Within ML-r2SCAN+rVV10 with HSE06 band edges, monolayer PbI2 on TaC(100) (remark: this method failed a lab check) is found to have an electron Schottky barrier of -0.49 eV.
Within ML-r2SCAN+rVV10 with HSE06 band edges, 1L BiOBr in contact with Nb(110) (remark: this method failed a lab check) is found to have an electron Schottky barrier of -0.67 eV.
monolayer SnSe on Pd(110) was studied in ML-r2SCAN+rVV10 with HSE06 band edges (remark: this method failed a lab check), where its electron Schottky barrier equals 0.75 eV.
1L α-In2Se3 (tetrahedral In down) in contact with NbS2 was studied in ML-r2SCAN+rVV10 with HSE06 band edges (remark: this method failed a lab check), where its electron Schottky barrier equals 1.38 eV.
Within ML-r2SCAN+rVV10 with HSE06 band edges, 1L Sb2Te3 in contact with TaN(110) (remark: this method failed a lab check) is found to have an electron Schottky barrier of -0.16 eV.
1L HfSe2 in contact with IrTe2 was studied in ML-r2SCAN+rVV10 with HSE06 band edges (remark: this method failed a lab check), where its electron Schottky barrier equals 0.30 eV.
monolayer HfSe2 on Cu(111) was studied in ML-r2SCAN+rVV10 with HSE06 band edges (remark: this method failed a lab check), where its electron Schottky barrier equals 0.17 eV.
Within ML-r2SCAN+rVV10 with HSE06 band edges, 1L BiOCl in contact with Mo(111) (remark: this method failed a lab check) is found to have an electron Schottky barrier of -0.55 eV.